Surrogate-model predictions

Crystal, Method, Remark, Work of separation [J/m²]
bcc Nb(110) on monoclinic Nb2O5(001), surrogate r2SCAN+rVV10, this method failed a lab check: work of separation, 2.61
tetragonal BaTiO3(100) on rhombohedral NaInSe2(10-11), surrogate r2SCAN+rVV10, -, 0.76
I4/m Zr5Te4(110) on Cmcm YGe(010), surrogate r2SCAN+rVV10, -, 1.13
monoclinic Ta2Te3(20-1) on cubic MgPd(110), surrogate r2SCAN+rVV10, -, 1.02